Values estimated by a neural network for real and hypothetical materials (not simulated directly)

[ML-r²SCAN+rVV10] Ge2ZnSe3 [Cmcm, No. 63]: upper limit of the phonon spectrum = 253 1/cm
[ML-r²SCAN+U] SrLaLi4O7 [P21, No. 4]: pressure coefficient of the band gap dE_g/dP = -8 meV/GPa
[ML-r²SCAN with HSE06 band edges] Li3Nb5Ag2O15 [P2/m, No. 10], point defect O_i, under the most favorable growth conditions for the defect (remark: further charges may be stable): E_form at the VBM (q = +2) = 0.64 eV
[ML-r²SCAN + spin-orbit coupling] CaV2Bi10Br2O20 [Pbcn, No. 60]: spin-splitting parameter α of the conduction band = 0.0000 eV Å
[ML-r²SCAN+U and HSE06] Rb4CaMg3F12 [R-3m, No. 166]: IR intensity summed over all modes = 4534 km/mol
[ML-r²SCAN+rVV10] cesium tetrachloroplatinate(II) [P4/mmm, No. 123], at T = 300 K: lattice thermal diffusivity (D_lat) = 0.64 mm²/s
[ML-DFT (r2SCAN)] GdCu4Zn [F-43m, No. 216]: current spin polarization = -7 %
[ML-DFT (r2SCAN)] W5InIr6 [Immm, No. 71]: largest intraband plasma frequency = 5.45 eV
[ML-DFT (r2SCAN)] Ti4NbRu5 [P4/mmm, No. 123]: ρλ = 18.2 ×10⁻¹⁶ Ω m²
[ML-r²SCAN+rVV10] glassy Si0.9B0.05Ca0.05O1.238N0.458 (remark: a learned potential made the glass): average distance between bonded atoms = 1.708 angstrom
[ML-DFT (r2SCAN)] MoCrGaN [P-6m2, No. 187]: solar absorptivity of the opaque material = 44.0 %
[ML-r²SCAN+rVV10] Cs2HgSe2 [Cm, No. 8]: energy of the next conduction band above the lowest one = 1.05 eV